## AgAlS2 [I-42d], Ag migration by the interstitial mechanism, charge: 1, path: the easiest
ML-r²SCAN on a learned potential's paths results
diffusion energy barrier: 0.06 eV

## lenaite (AgFeS2), V_Ag migration, ion charge: 1, path: the easiest
ML-r²SCAN on a learned potential's paths results
diffusion energy barrier: 0.42 eV

## TiSi [Cmcm], Si migration by the vacancy mechanism, path: the easiest
ML-r²SCAN on a learned potential's paths results
diffusion energy barrier: 0.62 eV

## CaGe2O5 [C2/c, No. 15], V_Ca migration, ion charge: 2, path: the easiest
ML-r²SCAN on a learned potential's paths results
diffusion energy barrier: 3.36 eV

## SiC [Pccn, No. 56], interstitial silicon diffusion, ion charge: 2, path: the easiest
ML-r²SCAN on a learned potential's paths results
diffusion energy barrier: 0.77 eV

## La3Si2O8Cl [C2/c, No. 15], V_La migration, ion charge: 3, path: the easiest
ML-r²SCAN on a learned potential's paths results
diffusion energy barrier: 2.80 eV

## Ca3MoO6 [P21/c], Ca migration by the vacancy mechanism, charge: 2, path: the easiest
ML-r²SCAN on a learned potential's paths results
diffusion energy barrier: 0.96 eV

## Sr5Sb3F [I4/mcm, No. 140], V_F migration, ion charge: -1, path: the easiest
ML-HSE06 on a learned potential's paths results
diffusion energy barrier: 2.14 eV

## Ba3In2Sn2O3 [I4/mmm, No. 139], interstitial oxygen diffusion, path: the easiest
ML-r²SCAN+rVV10 on a learned potential's paths results
diffusion energy barrier: 0.67 eV

## Sc3Sn4 [Cmcm, No. 63], interstitial tin diffusion, path: the easiest
ML-r²SCAN on a learned potential's paths results
diffusion energy barrier: 0.32 eV

## NiRh2Se4 [Fd-3m, No. 227], interstitial selenium diffusion, path: the easiest
ML-r²SCAN on a learned potential's paths results
diffusion energy barrier: 0.37 eV

## MnRh [P4/mmm, No. 123], V_Mn migration, path: the easiest
ML-r²SCAN on a learned potential's paths results
diffusion energy barrier: 1.25 eV